These calculated values have been blurred a little, so none is exact

approximate HSE gives migration of the W interstitial in hexagonal lanthanum oxide (2+ charge state) a migration barrier (within the (0 0 1) plane) of 2.04 eV.
approximate r²SCAN gives migration of the Zr interstitial in wurtzite aluminum nitride (2+ charge state) a migration barrier (within the (0 0 1) plane) of 1.91 eV.